Machine-learning estimates for materials that may not exist

With ML-r2SCAN+rVV10 with HSE06 band edges, we obtain for monoclinic tantalum pentoxide (100)/perovskite gadolinium orthogallate (110) (remark: 4f levels left out) a valence offset (film less substrate) of 0.29 eV.